ML estimates for materials that may not exist

| formula | symmetry | system | functional | remark | energy of defect formation with the Fermi level at the gap centre [eV] |
|---|---|---|---|---|---|
| CuIn3P2Te2 | P-4m2 | N_Te defect, in the growth that favours it most | ML-r²SCAN+rVV10 with HSE06 band edges | further charges may be stable | 2.8 |